Output of a DFT surrogate for known or invented materials

Calculations on a monoclinic MgWO4(110)/cubic SrO(100) stack with ML-r2SCAN+rVV10 with HSE06 band edges yield a valence offset (film less substrate) of -2.29 eV. With ML-r2SCAN+rVV10 with HSE06 band edges, we obtain for a cubic MgS(100)/cubic CsPbBr3(100) stack a valence offset (film less substrate) of -0.76 eV.